Approximate values: calculated results with some random noise added.

For the Eb for neutral defects (> 0 is attractive) for the (Ca_Zr + Sr_Zr) complex in monoclinic ZrO2 (P21/c) (remark: the host may rearrange around Ca_Zr–Sr_Zr(0); the host may rearrange around Ca_Zr(0); the host may rearrange around Sr_Zr(0)), the approximate HSE value is 1.39 eV.
For the (Sn_Hf + Sr_Hf) complex in monoclinic HfO2 (P21/c) (remark: the host may rearrange around Sn_Hf–Sr_Hf(0); the host may rearrange around Sr_Hf(0)), the Eb for neutral defects (> 0 is attractive) at the approximate HSE level of theory is 0.81 eV.
Applied to the (C_O + Mg_Hf) complex in o-HfO2 (Pca21) (remark: the host may rearrange around Mg_Hf(0)), approximate HSE gives the Eb for neutral defects (> 0 is attractive) as about 5.67 eV.
This section concerns the (Cl_O + La_Zr) complex in monoclinic ZrO2, whose Eb for neutral defects (> 0 is attractive) in approximate HSE is about 4.93 eV.
Method: approximate HSE; property: Eb for neutral defects (> 0 is attractive); structure: the (Al_Ga + Si_Ga) complex in ZnGaInO4 (P2/m, an ordered alloy); value: 0.05 eV.
Turning to the (Fe_Ga + Li_i) complex in GaN, the approximate HSE Eb for neutral defects (> 0 is attractive) amounts to 1.3 eV.
The predicted Eb for neutral defects (> 0 is attractive) for the (O_N + O_i) complex in β-Si3N4 (P63/m) (remark: the host may rearrange around O_N(0)), using approximate HSE, is about 3.9 eV.
Using approximate HSE, we find that the Eb for neutral defects (> 0 is attractive) for Ba on Hf's site next to a vacancy of O in monoclinic HfO2 (P21/c) (remark: the host may rearrange around Ba_Hf(0)) is 7.41 eV.
The approximate HSE value of the Eb for neutral defects (> 0 is attractive) for the (Be_Si + Mg_Si) complex in 4H-SiC is 1.05 eV.
With the approximate HSE functional, the Eb for neutral defects (> 0 is attractive) for Al on Hf's site next to Al on Hf's site in HfZrO4 (Pc, an ordered alloy) (remark: the host may rearrange around Al_Hf–Al_Hf(0)) works out to 1.68 eV.
In this work, the Eb for neutral defects (> 0 is attractive) for the (Y_Zr + V_O) complex in ZrHfO4 (Pc, an ordered alloy) at the approximate HSE level is 3.30 eV.
Density functional theory with approximate HSE puts the Eb for neutral defects (> 0 is attractive) for the (Ge_Si + F_i) complex in Si at -0.06 eV.
For the Eb for neutral defects (> 0 is attractive) for the (V_S + V_S) complex in 2H-MoS2 (P63/mmc), the approximate HSE value is about -0.02 eV.
